Formula; Symmetry; Theory; Predicted energy band gap [eV]
Cs3Ca2PaSe6; P-4m2; ML-HSE06; 2.84
trigonal MgScInBr6 (magnesium scandium indium bromide); P312; ML-HSE06; 2.91